# Approximate values from a learned model for real and hypothetical materials (not simulated directly)

As1 Cd1 K1 O4 (space group P2$_{1}$/m, monoclinic) by ML-DFT (r2SCAN) -> hole mass 4.2 m_e
F8 Pd1 Zr1 (space group P2$_{1}$, monoclinic) by ML-r2SCAN+rVV10 -> hole mass 13.0 m_e
Mg1 O24 P6 Sb2 V4 (space group C2, monoclinic) by ML-r2SCAN+U -> hole mass 27.8 m_e
Al1 Ba3 Sb3 (space group Cmce, orthorhombic) by ML-r2SCAN+rVV10 -> hole mass 0.70 m_e
Ba1 F2 Ge2 O7 Y2 (space group P1, triclinic) by ML-DFT (r2SCAN) -> hole mass 7.0 m_e
C$_{6}$H$_{5}$ClN$_{6}$ (space group Pc, monoclinic) by ML-r2SCAN+rVV10 -> hole mass 8.3 m_e
Al2 Li2 O5 Zn1 (space group Cm, monoclinic) by an ML model of a calculation of effective masses (r2SCAN on HSE06's structure, without spin-orbit coupling) -> mean hole mass 2.77 mₑ
TcC4H6S4 (space group Fddd) by ML-r2SCAN+rVV10 -> hole mass 6.4 m_e
C8H11CrO5 (space group P21/m) by ML-r2SCAN+rVV10 -> hole mass 16.1 m_e
Br2 H6 Mn1 N2 (space group Pmm2, orthorhombic) by ML-r2SCAN+U+rVV10 -> hole mass 2.44 m_e
C$_{2}$H$_{5}$N$_{3}$OSe (space group P2$_{1}$/c, monoclinic) by ML-r2SCAN+rVV10 -> hole mass 4.6 m_e
Zn2HoNbO6 (space group P21/c) by ML-DFT (r2SCAN) -> hole mass 3.03 m_e
F2 Ga1 H1 (space group P4/ncc, tetragonal) by ML-r2SCAN, averaged at 300 K, over all directions -> mean hole mass 1.52 mₑ
Hg1 S3 Zn2 (space group Cc, monoclinic) by ML-r2SCAN+rVV10 -> hole mass 0.85 m_e
Cd10 Cu4 Ga5 Li1 S20 (space group P1, triclinic), carriers: holes by ML-HSE06 with spin-orbit coupling where it matters, averaged at 300 K, over all directions -> mean hole mass in HSE06 1.67 mₑ
CaMnOS (space group P63mc) by ML-DFT (r2SCAN) -> hole mass 5.5 m_e
Lu2 Se4 Sr1 (space group Pnma, orthorhombic) by ML-DFT (r2SCAN) -> hole mass 0.66 m_e
Al2 Hg3 In1 O6 Sc3 Se3 (space group Cmcm, orthorhombic) by ML-r2SCAN+rVV10 -> hole mass 0.54 m_e
Ba2 Cd1 F2 Se2 (space group P$\bar{4}$m2, tetragonal) by ML-r2SCAN+rVV10 -> hole mass 1.35 m_e
KCoGa$_{2}$(PO$_{4}$)$_{3}$·2H$_{2}$O (space group C2/c, monoclinic) by ML-r2SCAN+U -> hole mass 16.7 m_e
Y7AlW8O32 (space group P1) by ML-DFT (r2SCAN) -> hole mass 9.3 m_e
O17 V6 Zr1 (space group Cc, monoclinic) by ML-r2SCAN, averaged at 300 K, over all directions -> mean hole mass 7.0 mₑ
H1 O3 V1 (space group P2$_{1}$/m, monoclinic) by ML-DFT (r2SCAN) -> hole mass 4.1 m_e
Li4(O2)F2 (space group P63/mmc) by ML-DFT (r2SCAN) -> hole mass 3.5 m_e
Ag2 Ca1 Se4 Sn1 (space group I$\bar{4}$, tetragonal) by ML-r2SCAN+rVV10 -> hole mass 1.13 m_e
ZnInAsSe3 (space group Pmn21) by ML-r2SCAN+rVV10 -> hole mass 0.78 m_e
Ba3 F10 Zr1 (space group Cmcm, orthorhombic) by ML-DFT (r2SCAN) -> hole mass 14.8 m_e
Li3La3TiS8 (space group Cm) by ML-DFT (r2SCAN) -> hole mass 0.99 m_e
Ba2 Hg1 Se3 (space group Pna2$_{1}$, orthorhombic) by ML-r2SCAN+rVV10 -> hole mass 1.34 m_e
BaAg2SiTeS3 (space group P1) by ML-r2SCAN+rVV10 -> hole mass 0.46 m_e
La2 Mo1 O10 Se2 (space group C2/c, monoclinic) by ML-DFT (r2SCAN) -> hole mass 5.6 m_e
Ca1 Cd16 Mg1 O2 Te16 (space group C2, monoclinic) by ML-HSE06 with spin-orbit coupling where it matters, averaged at 300 K, over all directions -> mean hole mass in HSE06 0.70 mₑ